compound; symmetry; functional; predicted band gap [eV]
Ce3ON3; I-43m, No. 217; ML-HSE06; 0.27
Lu3TaO7 (lutetium tantalum oxide); R-3, No. 148; an ML model of an optimally tuned hybrid with spin-orbit coupling; 6.01